Estimates, from a fitted model

# ML-estimated thermal conductivity [W/m·K]; ML-estimated formation enthalpy [eV/atom]; ML-estimated thermal expansion coefficient α [×10⁻⁶ K⁻¹]; ML-estimated volume per atom [Å³/atom]; ML-estimated Debye temperature [K]
Ti11Si4O21: 3.12, -3.1, 10.3, 10.66, 640
Ag3GeP7: 1.56, -0.09, 9.9, 19.36, 320
Mn0.8924Zn0.0776Fe0.02Mg0.005CO3: 4.07, -1.8, 12.4, 10.39, 510
Bi1.54Yb0.46Si2O7: 2.29, -2.6, 7.3, 13.64, 390
Ti2SiC: 38.1, -0.9, 8.8, 12.76, 710
Hg0.9Zn0.1S (P63mc): 0.87, -0.31, 5.6, 24.5, 160
Al1.59Ga0.41HgSe4: 0.99, -0.79, 8.8, 25.1, 220
Tb2CdSi2: 15.7, -0.73, 11.6, 21.5, 340
AlGe2HO6 (P-1, triclinic): 5.8, -2.2, 6.0, 10.97, 510
LiY0.25Lu0.75F4: 3.81, -4.0, 13.9, 11.68, 370
BaHo2SiAs4: 1.71, -1.2, 11.2, 25.5, 250
Ba2.06La0.001F0.94 (Fm-3m, cubic): 9.1, -2.0, 25.2, 39.6, 140
SnP7Au3: 3.07, -0.13, 9.3, 19.34, 300
K2BaB6O11: 2.50, -2.7, 20.3, 12.94, 360
BaTbAgS3: 1.06, -1.9, 14.0, 24.3, 250
Hf0.5Zr0.5As1.33: 2.60, -1.1, 9.7, 19.92, 320